# Estimates from a network trained on simulations for real and hypothetical materials (not calculations)

We ran ML-r²SCAN on intermetallic Ti9Nb4Mo4Ru3 in Cmmm and found that its RMS Fermi velocity is 3.55 ×10⁵ m/s.